A fitted model's guesses (not simulated directly).

Formula & Space group & Theory & Remark & Result \\
\hline
P$_3$Pt$_4$Y$_2$ & R$\bar{3}$m & ML-r2SCAN meta-GGA & - & bulk resistivity at room temperature 65 μΩ cm \\
ordered VIn$_{0.5}$Ga$_{1.5}$Ni$_9$ & R3m & ML-r2SCAN meta-GGA & - & compression modulus 212 GPa \\
V2O5 & P4/n & ML-DD-r2SCANH & - & predicted band gap 2.98 eV \\
amorphous Se70Sn30 oxide & - & ML-r2SCAN meta-GGA & a learned potential made the glass & total dielectric constant (electronic + ionic) 9.6 \\
crystalline Cu deposited on a-ZrO$_2$ & - & ML-r2SCAN meta-GGA & a learned potential made the glass; this method failed a lab check & eWF 4.18 eV \\
CsH$_{14}$K$_2$Mg$_3$Na$_5$ & Cc & ML-r2SCAN meta-GGA & - & predicted band gap 3.67 eV \\
rhombohedral CuAlO$_2$(01$\bar{1}$2) covered by Rh(110) & - & ML-r2SCAN+rVV10 & this method failed a lab check & work of separation 1.69 J/m^2 \\
BeCdS$_2$(101) surface & P2$_1$2$_1$2$_1$ & ML-r2SCAN meta-GGA & - & ionization potential (IP) 6.41 eV \\
Co$_3$Mo$_3$Nb$_8$Pd$_9$W$_9$ & Immm & ML-r2SCAN meta-GGA & - & formation enthalpy -0.12 eV per atom \\
As$_{52}$Si$_{11}$Te$_{30}$Se$_7$ glass & - & ML-r2SCAN+D3 & a learned potential made the glass & energy of formation per atom 0.06 eV per atom \\
Ni$_7$Sc$_4$SiZn$_3$ & P$\bar{6}$m2 & ML-r2SCAN meta-GGA & - & ω$_p$ 3.48 eV \\
Ni$_2$ScZn$_{10}$(100) surface & Cmcm & ML-r2SCAN meta-GGA & - & OOH adsorption energy (r2SCAN) 2.34 eV \\
CaZrO$_3$/AgNbO$_3$ heterojunction, pseudomorphic on Sr$_{0.5}$Pb$_{0.5}$TiO$_3$(001) & - & an ML model of a dielectric-dependent hybrid+SOC & this method failed a lab check & CBO (AgNbO$_3$ relative to CaZrO$_3$) -2.77 eV \\
C$_4$Ga$_2$Mg$_2$Nb$_3$W$_3$ & P$\bar{4}$2m & ML-r2SCAN meta-GGA & - & compression modulus 183 GPa \\
single-layer MoTe$_2$ supported on Sb(0001) & - & ML-r2SCAN+rVV10 with HSE06 band edges & this method failed a lab check & Schottky barrier Φ$_n$ 0.35 eV \\
InIr$_2$Li(331) surface & Fm$\bar{3}$m & ML-r2SCAN meta-GGA & - & work function Φ 4.20 eV \\